Estimated by a model fitted to DFT

## m-HfO2, substitutional tungsten impurity at the hafnium site complexed with a substitutional tantalum impurity at the hafnium site (W_Hf–Ta_Hf)
estimated HSE results
binding energy (positive means attraction) for Ta_Hf^{0} + W_Hf^{0} → (Ta_Hf–W_Hf)^{0}: 0.11 eV

## θ-Al2O3 [C2/m], Si on Al's site next to Zr on Al's site
surrogate HSE results
remark: shallow levels aren't counted
(0/-1) charge transition level above the VBM: 6.17 eV

## 4H-SiC, chromium interstitial complexed with a substitutional aluminum impurity at the silicon site (Cr_i–Al_Si)
ML-estimated HSE results
binding energy (positive means attraction) for Al_Si^{-1} + Cr_i^{+2} → (Al_Si–Cr_i)^{+1}: 1.42 eV